cubic Mn in Fm-3m, cubic by ML-DFT (r2SCAN) => vibrational energy at 0 K 32.9 meV atom⁻¹